Machine-learning estimates, not calculations

surrogate HSE06 gives the N-N pair (Nᵢ–Nᵢ) in monoclinic hafnium oxide (P2₁/c) (remark: shallow levels aren't counted) a (0/2-) thermodynamic transition level above the valence band edge of 3.18 eV.
ML-estimated HSE06 predicts that the Y-Mo pair (Y_{Ge}–Mo_{Ge}) in α-quartz germanium dioxide (remark: shallow levels aren't counted) has a (0/-) thermodynamic transition level above the valence band edge of 3.96 eV.
surrogate HSE06 predicts that the Ca-B pair (Ca_{Ga}–B_{Ga}) in monoclinic gallium oxide (remark: shallow levels aren't counted) has a (0/-) thermodynamic transition level above the valence band edge of 1.26 eV.